| compound | space group | case | method | remark | result |
|---|---|---|---|---|---|
| P21212 As2SO6(001) on F-43m SiGe(110) | - | - | ML-r2SCAN+rVV10 | - | shortest distance across 1.82 Å |
| BiRhRuO6 | P21/m, monoclinic | - | ML-r2SCAN+rVV10 | - | density 7.93 g/cm³ |
| Pnma Co2Si(100) on R-3m GeSb2Te4(0001) | - | - | ML-r2SCAN+rVV10 | - | shortest distance across 2.45 Å |
| LiAlTeSe | Cc | - | ML-DFT (r2SCAN) | - | largest harvesting figure 0.45 GPa |
| Hg8ZnBe7O16 | I-4 | - | ML-r2SCANh | - | magnetic moment 0.000 μB/atom |
| MgPb2(CO3)2F2 | R-3m, rhombohedral | - | ML-r2SCAN+rVV10 shifted to the HSE06 gap | - | refractive index at long wavelengths 1.89 |
| La15ZnCuAs2Rh3 | Imm2, orthorhombic | - | ML-DFT (r2SCAN) | - | width of hyperbolic range 0.000 eV |
| KNaLiAs | R3m | - | ML-r2SCAN+rVV10 and r2SCAN | - | largest shear thickness coupling k2 1.3 % |
| Mg2RuIr3 | P63/mmc, hexagonal | - | ML-DFT (r2SCAN) | - | least unscreened plasma energy over polarisations 3.51 eV |
| EuPdZn6 | P4/mmm | - | ML-DFT (r2SCAN) | probably metallic, and in good metals electrons carry most of the heat | minimum lattice thermal conductivity 0.585 W/(m K) |
| Ba7SbO5 | Cmcm, orthorhombic | - | ML-r2SCAN+rVV10 | - | cohesive energy 4.90 eV/atom |
| MoSi2O7 | Pnnm, orthorhombic | - | ML-r2SCAN+U | - | lead of parallel spins over the best other order 0 meV per magnetic atom |
| manganese orthotellurate (Mn3TeO6) | R-3, rhombohedral | - | ML-r2SCAN+U | - | distance to the next valence band of its spin 0.010 eV |
| CrGeO5 | Pc, monoclinic | - | ML-r2SCAN+U | - | largest spin moment within a sphere 1.18 μB |
| magnesium zirconate (MgZrO3) | Pc, monoclinic | - | ML-DFT (r2SCAN) | - | highest phonon frequency 758 cm-1 |
| Sr2Mg2Pd | C2/m, monoclinic | - | ML-DFT (r2SCAN) | - | width of hyperbolic range 0.000 eV |
| Tl3La3ZrS8 | R-3m, rhombohedral | - | ML-r2SCAN+rVV10 | - | electron density of states mass 1.61 m_e |
| In0.375Ga0.625As/Si0.3125Ge0.6875 on Ge(110) | - | - | ML-HSE06+SOC | - | estimated second layer's gap 0.89 eV |
| film of GaP (110) [F-43m] on CaZn2P2 (0001) [P-3m1] | - | - | ML-r2SCAN+rVV10 | - | shortest distance across 2.33 Å |
| Fe5Si5B2Mo8 | P-6m2, hexagonal | - | ML-DFT (r2SCAN) | - | daylight through a 10 nm film 18.2 % |
| Si0.875Ge0.125/Si0.9375Sn0.0625 on InP(001) | - | - | ML-HSE06+SOC | - | estimated second layer's gap 0.418 eV |
| Mg2ZrO4 | P21/c, monoclinic | (001) surface, from the bulk band edges | ML-DFT (r2SCAN) | - | electron affinity 2.11 eV |
| TiGa5Zn2 | I4/mmm, tetragonal | - | ML-DFT (r2SCAN) | - | mean interband ε2 from 800 to 2500 nm 56.3 |
| RbMgCd3Si2As4 | P1, triclinic | - | ML-r2SCAN+rVV10 shifted to the HSE06 gap | - | onset of direct absorption at 1 per μm 1.34 eV |
| Sr4Ga3Al | Pmm2, orthorhombic | - | ML-DFT (r2SCAN) | - | lowest plasmon 10.6 eV |
| LaPt2ZnIn | I-4m2, tetragonal | - | ML-DFT (r2SCAN) | - | interband ε2 (1 eV) 33.1 |
| Zn2NiTeO6 | Ibca, orthorhombic | - | ML-r2SCAN+U | - | estimated least direct gap 1.75 eV |
| ZnMnAl2O6 | R3, rhombohedral | - | ML-r2SCAN+U and HSE06 | - | largest shear thickness coupling k2 1.6 % |
| Ca3Pm2TiAl2O11 | Cm, monoclinic | - | ML-DFT (r2SCAN) | - | vibrational free energy (100 K) 64.9 meV/atom |
| Pr5Bi4 | P63/mcm, hexagonal | - | ML-DFT (r2SCAN) | - | reflectance (650 nm) 42.3 % |
| Mn3Al4Cr9 | P63/mmc | - | ML-DFT (r2SCAN) | - | elastic constant (C33) 228 GPa |
| SrRhPdAl5 | Imm2, orthorhombic | - | ML-DFT (r2SCAN) | - | permittivity at 633 nm (ε1) -8.1 |